ML estimates for real and hypothetical materials (not simulated directly):

We ran ML-r2SCAN with HSE06 band edges on O on Zn's site in Mg3ZnO4 [Pmn21] (in the growth that favours it most) (remark: further charges may be stable) and found that its formation energy (EF = Eg/2) is 4.82 eV.
We ran ML-HSE06 on O3Sr2Zn [Immm] and found that its electronic contribution to the dielectric constant is 3.71.
When Zn at infinite dilution in Ru [P6_3/mmc] is calculated with ML-r2SCAN, the solution energy referenced to the solute's elemental chemical potential is 0.47 eV.
We ran ML-r2SCAN on a neutral Sr vacancy in SrIrTe3 [Pnma] (Sr-rich) and found that its formation enthalpy is 4.09 eV.
When amorphous CoGeTeS (atomic ratio Co:Ge:Te:S = 21:23:42:14) is calculated with ML-r2SCAN (remark: a learned potential made the glass), the low-frequency dielectric constant is 20.2.
When amorphous B50Pb44Hf6 oxide is calculated with ML-r2SCAN+rVV10 (remark: a learned potential made the glass), the tensile modulus is 38.3 GPa.
We ran ML-r2SCAN+rVV10 with HSE06 band edges on H(i) in In2Se6Zn3 [R3] (in the growth that favours it most) (remark: further charges may be stable) and found that its formation energy (EF = Eg/2) is 1.22 eV.
When F6O5Rb5V [Cmmm] is calculated with ML-r2SCAN, the mh* is 18.4 m_e.
We ran ML-r2SCAN+rVV10 on amorphous AgGeS (atomic ratio Ag:Ge:S = 9:11:80) (remark: a learned potential made the glass) and found that its tensile modulus is 17.2 GPa.
When NbO8Te2 [C2/m] is calculated with ML-PBEsol+U (remark: without LO-TO splitting), the top zone-centre optical mode is 867 1/cm.
We ran ML-r2SCAN+U+rVV10 on O3Sb [P2_1/m] and found that its estimated bandgap energy is 1.65 eV.
When YSe on top of β-Ga2O3(001) is calculated with ML-r2SCAN with HSE06 band edges (remark: this method failed a lab check), the n-type barrier height is -0.01 eV.
We ran ML-HSE06 with spin–orbit coupling on the Ge–Si0.5Ge0.5 heterointerface, pseudomorphic on Si0.75Ge0.25(001) (remark: this method failed a lab check) and found that its band offset VBM(first layer) − VBM(second layer) is 0.54 eV.
We ran ML-r2SCAN+rVV10 on monolayer SnSe2 on Zn(10-10) and found that its rigid work of separation is 0.64 J/m^2.
We ran ML-r2SCAN on Na2PbS4U [P2/m] and found that its low-frequency dielectric constant is 21.7.
We ran ML-r2SCAN on AuGa2 on top of GaAs(001) and found that its interfacial energy γ is 0.77 J/m^2.
When amorphous SiAsTeSe (atomic ratio Si:As:Te:Se = 13:5:34:48) is calculated with an ML model of a learned potential, the volumetric mass density is 4.36 g/cc.
We ran ML-r2SCANh on SrBi2O6 [Pnnm] and found that its low-frequency dielectric constant is 12.1.
When the Sr0.5Pb0.5Hf0.25Sn0.75O3–BaSnO3 heterointerface, pseudomorphic on AgNbO3(001) is calculated with an ML model of a dielectric-dependent hybrid with spin–orbit coupling (remark: this method failed a lab check), the band offset VBM(first layer) − VBM(second layer) is 1.31 eV.
We ran ML-r2SCAN+rVV10 on amorphous Si54Ca38C8 oxide (remark: a learned potential made the glass) and found that its volumetric mass density is 2.71 g/cc.
We ran ML-r2SCAN on Th4WTi [Cmmm] and found that its shear modulus is 35.9 GPa.
We ran ML-r2SCAN+rVV10 on Cd2CsI5 [I4/mcm] and found that its effective mass of electrons is 0.39 m_e.
When cubic TiN(100)/orthorhombic DyCl3(001) is calculated with ML-r2SCAN+rVV10 with HSE06 band edges (remark: this method failed a lab check; 4f levels left out), the n-type barrier height is 0.18 eV.
When In5Nb12O32 [P2/m] is calculated with ML-r2SCAN (remark: without LO-TO splitting), the top zone-centre optical mode is 883 1/cm.